ML estimates for materials that may not exist (not calculations).

When LaAuSe2 [No. 166] is calculated with ML-r²SCAN+rVV10, the hole DOS effective mass is 2.0 mₑ.
When Y2MnNi4Ge3 [No. 115] is calculated with ML-r2SCAN meta-GGA, the abs((N_↑ − N_↓)/(N_↑ + N_↓)) at E_F is 0 %.